Rough figures, taken from calculations and perturbed at random.

We report the approximate DFT-HSE06 migration energy along [0 0 1] for interstitial Cl diffusion in rutile SnO2 (q=+1) as 0.8 eV.
Modelling interstitial He diffusion in rhombohedral LaAlO3 (q=0) with approximate DFT-r2SCAN, one finds that the migration energy (Em) for three-dimensional transport is about 1.02 eV.
Question: For Br migration by the interstitial mechanism in HfO2 (P21/c, monoclinic, charge -1) (remark: The r2SCAN search in 240 sites also met a path whose top is at only about 1.2 eV), what is the barrier to migration along the (1 0 0) plane in approximate DFT-HSE06? Answer: about 1.47 eV.
Within the approximate DFT-HSE06 approximation, the barrier to migration along the (0 0 1) plane for interstitial Cl diffusion in bulk 2H-MoS2 (q=-1) (remark: r2SCAN's barrier changed by -0.26 eV from the smaller supercell to the larger, so it may not be converged in the cell's size) takes the value about 1.19 eV.
We consider interstitial vanadium diffusion in rock salt MgO (q=+2, unpaired electrons: 3) (remark: In r2SCAN a form with the displaced host atom further from the guest, or the host further rearranged, lies up to 0.2 eV below the lowest compact form), for which the approximate DFT-HSE06 migration energy (Em) for three-dimensional transport is about 1.2 eV.
Within approximate DFT-HSE06, the migration energy (Em) for three-dimensional transport for Si-vacancy-assisted migration of Si-site Sb in diamond-cubic Si (q=+1) comes to 0.9 eV.
With the approximate DFT-HSE06 functional, the migration energy (Em) for three-dimensional transport for Al migration by the interstitial mechanism in GaSb (F-43m, zinc-blende, charge +1) works out to 1.9 eV.
What does approximate DFT-HSE06 give for the barrier to migration along the (0 0 1) plane of interstitial Hf diffusion in rhombohedral LiTaO3 (q=+4)? 4.41 eV.
